Estimated by a model fitted to DFT

diamond cubic Si [Fd-3m], interstitial Fe next to interstitial N by ML-HSE06 hybrid DFT -> binding energy of the complex (positive = bound) for neutral defects 1.46 eV
4H-SiC, complex of silicon on the carbon site and arsenic incorporated on the carbon sublattice (SiC–AsC) by ML-estimated HSE06 hybrid DFT -> binding energy of the complex (positive = bound) for neutral defects -0.07 eV
sapphire (Al2O3), complex of phosphorus incorporated on the aluminum sublattice and copper incorporated on the aluminum sublattice (PAl–CuAl) by surrogate HSE06 hybrid DFT (remark: shallow levels aren't counted) -> ε(−4/−2) − E_v 6.75 eV
diamond-cubic Ge, migration of the ruthenium interstitial, q = 0 by ML-predicted r2SCAN meta-GGA -> migration barrier 0.81 eV
rhombohedral LaAlO3 [R-3c], Be on La's site next to Li on La's site by ML-estimated HSE06 hybrid DFT (remark: shallow levels aren't counted) -> ε(−1/0) − E_v 0.8 eV
zinc-blende AlAs [F-43m, No. 216], complex of an aluminum vacancy defect and copper incorporated on the aluminum sublattice (VAl–CuAl) by ML-estimated HSE06 hybrid DFT -> binding energy of the complex (positive = bound) for Cu_Al′′ + Vac_Al′ ⇌ (Cu_Al–Vac_Al)′′′ -0.3 eV
cubic GaAs, complex of interstitial beryllium and yttrium incorporated on the gallium sublattice (Be_i–Y_Ga) by ML-predicted HSE06 hybrid DFT -> binding energy of the complex (positive = bound) for Y_Ga^{×} + Be_i^{×} ⇌ (Y_Ga–Be_i)^{×} 0.27 eV
baddeleyite (ZrO2), complex of zinc incorporated on the zirconium sublattice and gallium incorporated on the zirconium sublattice (ZnZr–GaZr) by surrogate HSE06 hybrid DFT -> binding energy of the complex (positive = bound) for Fermi level at the host's own trapped hole's level 0.66 eV
monoclinic indium gallium zinc oxide InGaZnO4 [P2/m, No. 10], complex of yttrium incorporated on the gallium sublattice and sodium incorporated on the zinc sublattice (YGa–NaZn), ordered alloy phase by ML-HSE06 hybrid DFT -> binding energy of the complex (positive = bound) for Fermi level at the conduction band minimum 0.04 eV
hafnon (HfSiO4), complex of potassium incorporated on the hafnium sublattice and beryllium incorporated on the silicon sublattice (KHf–BeSi) by surrogate HSE06 hybrid DFT -> binding energy of the complex (positive = bound) for Be_Si′ + K_Hf′ ⇌ (Be_Si–K_Hf)′′ 1.33 eV
hexagonal GaN, complex of titanium incorporated on the gallium sublattice and calcium incorporated on the gallium sublattice (TiGa–CaGa) by ML-predicted HSE06 hybrid DFT -> binding energy of the complex (positive = bound) for Ca_Ga^{×} + Ti_Ga^{•} ⇌ (Ca_Ga–Ti_Ga)^{•} 0.37 eV
2H-MoS2, complex of selenium incorporated on the sulfur sublattice and indium incorporated on the molybdenum sublattice (SeS–InMo) by estimated HSE06 hybrid DFT (remark: shallow levels aren't counted) -> ε(−2/−1) − E_v 0.5 eV
monoclinic hafnium zirconium oxide HfZrO4 [Pc, No. 7], complex of interstitial sodium and scandium incorporated on the hafnium sublattice (Na_i–Sc_Hf), ordered alloy phase by estimated HSE06 hybrid DFT (remark: shallow levels aren't counted) -> E_c − ε(−2/0) 0.09 eV
monoclinic HfO2 [P21/c, No. 14], complex of lutetium incorporated on the hafnium sublattice and lithium incorporated on the hafnium sublattice (LuHf–LiHf) by ML-estimated HSE06 hybrid DFT -> binding energy of the complex (positive = bound) for Li_Hf^{•} + Lu_Hf^{•} ⇌ (Li_Hf–Lu_Hf)^{••} 0.83 eV
h-BN [P63/mmc, No. 194], complex of interstitial lithium and interstitial hydrogen (Li_i–H_i) by ML-HSE06 hybrid DFT -> binding energy of the complex (positive = bound) for Fermi level at the conduction band minimum 1.02 eV
2H-WS2 [P63/mmc], Se on S's site next to interstitial H by estimated HSE06 hybrid DFT -> binding energy of the complex (positive = bound) for Fermi level at the conduction band minimum 0.06 eV
ZrSiO4 [I41/amd], Se migration by the vacancy mechanism, zircon-type, on O's site, paired with a vacancy of O, charge +2 by ML-predicted r2SCAN meta-GGA -> migration barrier 2.83 eV
c-In2O3, complex of tantalum incorporated on the indium sublattice and nitrogen incorporated on the oxygen sublattice (TaIn–NO) by estimated HSE06 hybrid DFT (remark: shallow levels aren't counted) -> ε(+1/+3) − E_v 0.94 eV
cubic BAs, complex of titanium incorporated on the boron sublattice and potassium incorporated on the boron sublattice (TiB–KB) by surrogate HSE06 hybrid DFT (remark: shallow levels aren't counted) -> ε(−1/0) − E_v 0.92 eV
wurtzite AlN [P63mc, No. 186], complex of interstitial lithium and yttrium incorporated on the aluminum sublattice (Li_i–Y_Al) by surrogate HSE06 hybrid DFT (remark: shallow levels aren't counted) -> ε(−1/+1) − E_v 5.24 eV
β-Si3N4, complex of interstitial potassium and titanium incorporated on the silicon sublattice (K_i–Ti_Si) by ML-estimated HSE06 hybrid DFT (remark: shallow levels aren't counted) -> ε(−1/0) − E_v 4.41 eV
β-Ga2O3 [C2/m], Re on Ga's site next to Ti on Ga's site by ML-HSE06 hybrid DFT (remark: shallow levels aren't counted) -> ε(0/+1) − E_v 3.68 eV
ordered zinc-blende GaInAs2, migration of the titanium interstitial, q = +1 by estimated r2SCAN meta-GGA -> migration barrier 0.95 eV
tetragonal GeO2, complex of interstitial sodium and aluminum incorporated on the germanium sublattice (Na_i–Al_Ge) by ML-predicted HSE06 hybrid DFT -> binding energy of the complex (positive = bound) for Fermi level at the valence band maximum 0.29 eV